Estimates, from a fitted model

# ML-estimated static dielectric constant; ML-estimated formation enthalpy [eV/atom]; ML-estimated band gap [electron-volts]
Al<sub>0.69</sub>B<sub>0.31</sub>N 9.5, -1.45, 5.94
Sr<sub>2</sub>CoHf<sub>2</sub>O<sub>7</sub> 19.5, -3.24, 3.13
Rb<sub>2</sub>Hg<sub>2</sub>Si<sub>2</sub>O<sub>7</sub> 8.5, -2.06, 3.46
MoO<sub>2</sub>Cl<sub>2</sub> (Pnma) 6.7, -1.47, 2.87
SrHf<sub>0.3</sub>Ti<sub>0.7</sub>O<sub>3</sub> (Pm-3m) 158, -3.53, 3.31
Mg<sub>5</sub>NbB<sub>3</sub>Se<sub>12</sub> 10.5, -0.90, 1.97
SmGaO<sub>3</sub> 19.6, -3.09, 4.94
SrBrI 8.9, -2.24, 5.54
Y<sub>2</sub>BaIrO<sub>6</sub> (P2<sub>1</sub>/c) 17.3, -2.88, 0.69
ScSbO<sub>4</sub> 14.8, -2.65, 4.30
NdCrTc2O7 19.6, -2.36, 1.15
HoGaO<sub>3</sub> 14.1, -3.14, 5.09
BiHfTaO<sub>6</sub> 70, -2.79, 3.24
CaV<sub>0.5</sub>W<sub>0.5</sub>O<sub>3</sub> 22.7, -2.85, 0.78
Ba<sub>2</sub>Mg<sub>7</sub>Ti<sub>3</sub>Tc<sub>2</sub>O<sub>19</sub> 18.4, -2.94, 1.92
Sr<sub>2</sub>DyNbO<sub>6</sub> 28.8, -3.41, 3.85
BaFe<sub>3</sub>As<sub>3</sub>O<sub>13</sub> 11.3, -1.82, 2.23
SnC2 12.4, 0.66, 1.91
TlI<sub>3</sub> 11.8, -0.34, 1.46
BaMnTeO6 11.2, -2.03, 2.38
Ti0.25Zr0.25Hf0.1Si0.15Sn0.25O2 23.8, -3.06, 3.59
PbHfSe<sub>3</sub> (Pbam) 45.8, -1.09, 0.92
KSCAs 8.0, -0.28, 2.80
Sr2Mg0.97Ca0.03WO6 18.9, -3.01, 3.59
Sr<sub>2</sub>Mg<sub>0.7</sub>Ca<sub>0.3</sub>WO<sub>6</sub> 19.4, -3.02, 3.63
BiMn<sub>2</sub>VO<sub>6</sub> 14.6, -2.02, 1.96
VFeTe<sub>2</sub>O<sub>8</sub> 23.5, -1.61, 2.09
NaS<sub>3</sub>Cl 7.3, -0.64, 2.69
EuHF 9.7, -2.46, 2.21
AgTa0.47Nb0.53O3 403, -2.15, 2.77
Li4La2C5O15 8.6, -2.35, 6.86
NaTaMgO<sub>4</sub> 12.7, -2.93, 4.77